Machine-learning estimates, not calculations

{"compound": "hexagonal BaAg5(0001)/β-Mn-type Mo3Al2C(100)", "method": "surrogate r2SCAN+rVV10", "work per unit area to separate the interface into two free surfaces [J m⁻²]": 2.39}